Estimated by a model fitted to DFT

| compound | theory | remark | interfacial work of separation [J/m^2] |
|---|---|---|---|
| Nb₅Si₃(100) (I4/mcm)/Mo₅Si₃(100) (I4/mcm) | ML-r2SCAN+rVV10 | - | 5.92 |
| TbMg(110) (Pm3̄m)/CdSe(112̄0) (P6₃mc) | ML-r2SCAN+rVV10 | this method failed a lab check: work of separation | 1.54 |
| PdTe₂(0001) (P3̄m1)/SrPd₅(101̄0) (P6/mmm) | ML-r2SCAN+rVV10 | - | 2.19 |
| Pm-3m TmIn3(100) on P42/mnm SnO2(100) | ML-r2SCAN+rVV10 | this method failed a lab check: work of separation | 2.42 |